formula  space group  case  method  remark  result
InxGa1−xP (x = 0.5)/In0.125Al0.875As0.0625P0.9375 heterojunction on a (001) GaAs substrate  -  -  ML-HSE06 + spin-orbit coupling  this method failed a lab check  E_c(In0.125Al0.875As0.0625P0.9375) - E_c(In0.5Ga0.5P) -0.33 eV
FeCo7Rh56  Imma, no. 74  (100) surface plane  ML-DFT-r2SCAN  -  electron work function 4.84 eV
Ba2TiS4  I4/mmm  (110) surface  ML-r²SCAN+rVV10  -  valence band maximum below the vacuum level 5.66 eV
hexagonal CdS (10-10) with a KCl (110) overlayer  -  -  ML-r²SCAN+rVV10 with HSE06 band edges  -  E_v(KCl) - E_v(CdS) -1.93 eV
amorphous B68Ca32 oxide  -  -  ML-r²SCAN+rVV10  a learned potential made the glass  material density 2.53 g/cm³
MnRh14Ir  P4/mmm, no. 123  -  ML-DFT-r2SCAN  -  bulk modulus B_0 270 GPa
Y0.5Bi0.5ScO3/NaSbO3 on LaAl0.75Ga0.25O3(001)  -  -  an ML model of a dielectric-dependent hybrid + spin-orbit coupling  this method failed a lab check  E_c(NaSbO3) - E_c(Y0.5Bi0.5ScO3) -2.20 eV
P4/nmm ZrSiS(001) on Pnma GeSe(100)  -  -  ML-r²SCAN+rVV10  this method failed a lab check  interfacial work of separation 0.36 J m-2